Learned estimates of DFT results for possibly hypothetical materials (not simulated directly)

ML-r²SCAN+U shifted to the HSE06 gap run on VO₂·H₂O (C2/c, #15) finished: birefringence at long wavelengths = 0.252
ML-r²SCAN+rVV10 shifted to the HSE06 gap run on Ga2 P2 Se6 (R3, #146) finished: birefringence at long wavelengths = 0.46
ML-r²SCAN shifted to the HSE06 gap run on strontium iridium sulfide Sr₃Ir₂S₉ (Cc, #9) finished: birefringence at long wavelengths = 0.160
ML-r²SCAN+rVV10 shifted to the HSE06 gap run on At2 Cl4 Li2 Si1 Sr4 (Fddd, #70) finished: birefringence at long wavelengths = 0.083
ML-r²SCAN+rVV10 shifted to the HSE06 gap run on Pu8I8Br3F21 (Cmcm) finished: birefringence at long wavelengths = 0.52
ML-r²SCAN shifted to the HSE06 gap run on sodium tin iridium oxide Na₃SnIr₂O₆ (P-1, #2) finished: birefringence at long wavelengths = 1.08
ML-r²SCAN shifted to the HSE06 gap run on Fe(C₂H₄)(AsO₄) (Pccn, #56) finished: birefringence at long wavelengths = 0.094
ML-r²SCAN+U shifted to the HSE06 gap run on zinc iron niobium oxide Zn₄FeNbO₈ (P2₁/c, #14) finished: birefringence at long wavelengths = 0.050
ML-r²SCAN+rVV10 shifted to the HSE06 gap run on sodium hafnium selenide Na₄HfSe₄ (P4₂/nmc, #137) finished: birefringence at long wavelengths = 0.0105
ML-r²SCAN shifted to the HSE06 gap run on calcium hafnium oxide Ca₂HfO₄ (Pbam, #55) finished: birefringence at long wavelengths = 0.048
ML-r²SCAN+rVV10 shifted to the HSE06 gap run on C₂₈H₂₆As₄NiO₁₀ (P-1, #2) finished: birefringence at long wavelengths = 0.219
ML-r²SCAN+rVV10 shifted to the HSE06 gap run on Al4ZnHgTe2Se6 (Pmn21) finished: birefringence at long wavelengths = 0.062
ML-r²SCAN shifted to the HSE06 gap run on sodium gold gallium hydride Na₂AuGaH₆ (Cm, #8) finished: birefringence at long wavelengths = 0.088
ML-r²SCAN+rVV10 shifted to the HSE06 gap run on C₈H₆Cl₄ (P-1, #2) finished: birefringence at long wavelengths = 0.28
ML-r²SCAN shifted to the HSE06 gap run on potassium silver plutonium sulfide KAgPuS₃ (Cmcm, #63) finished: birefringence at long wavelengths = 0.55
ML-r²SCAN shifted to the HSE06 gap run on I6 In1 O20 Sn1 V3 (P-1, #2) finished: birefringence at long wavelengths = 0.188